Machine-learning estimates, not calculations

Q: What does ML-HSE06 give for the first-neighbour pair formed by S at a site normally held by O and Cd substituting for Hf in monoclinic HfO2?
A: The binding energy of the complex formed via Cd_Hf(0) + S_O(+4) → Cd_Hf–S_O(+4) is 3.91 eV.